MoB2 (01-12) (R-3m) on top of BiInO3 (110) (Pna21)
functional: ML-r2SCAN+rVV10
remark: this method failed a lab check
work of separation: 2.27 J/m^2

SrCa3Te4 in Pm-3m
functional: ML-r2SCAN+rVV10
electron effective mass: 0.37 m_0

Nb2W3Mo in Imma, (101) surface
functional: an ML model of the study of adsorption in HSE06+D4 (starting from r2SCAN's structures)
adsorption energy of hydrogen from HSE06 with the D4 dispersion correction: -1.08 eV

Pd2CuAg6 in C2/m
functional: ML-PBEsol
shear modulus μ: 40.7 GPa

BaHf0.5Ti0.5O3/PbSn0.5Ti0.5O3 on PbHfO3(001)
functional: an ML model of a dielectric-dependent hybrid+SOC
remark: this method failed a lab check
E_c(PbSn0.5Ti0.5O3) - E_c(BaHf0.5Ti0.5O3): -0.27 eV

Pn-3m SiC2N4(100) on Fm-3m GeTe(100)
functional: ML-r2SCAN+rVV10 with HSE06 band edges
E_v(SiC2N4) - E_v(GeTe): -2.77 eV

Ra2LaSbO6 in R-3
functional: ML-r2SCANh
remark: without LO-TO splitting
maximum zone-center phonon frequency (no LO-TO splitting): 727 cm⁻¹

(0001)-oriented CaRu2O6 surface in P63/mcm, from the bulk band edges
functional: ML-r2SCAN
ionization potential: 5.82 eV

(0 1 0)-oriented Ca2SrO3 surface in Cc
functional: ML-r2SCAN+rVV10
surface energy per unit area: 1.11 J/m^2

Si2WZn6 in P6/mmm
functional: ML-r2SCAN
shear modulus μ: 60 GPa

As36Ge39Te25 glass
functional: ML-r2SCAN
remark: a learned potential made the glass
ε_s: 24.2

InSbS4 in Imma, temperature: 300
functional: ML-r2SCAN
lattice contribution to the thermal conductivity at 300 K (directional average, single isotope per element, r2SCAN + BTE): 5.3 W m-1 K-1

Ag(001) on BeAl2O4(100) (olivine structure)
functional: ML-r2SCAN+rVV10 with HSE06 band edges
Φ_Bn: 5.27 eV

(10-11)-oriented SmPtAs surface in P-6m2
functional: ML-r2SCAN
r2SCAN-calculated sulfur adsorption energy ΔE_S: -2.33 eV

Ba2In3Sn in Pmm2, In–Sn antisite pair, charge: 0
functional: ML-r2SCAN
total energy change on exchanging the positions of two nearby atoms: 0.04 eV

Ba2HfZn4P4O18 in Pbca
functional: ML-r2SCAN
hole effective mass m_p*: 15.5 m_0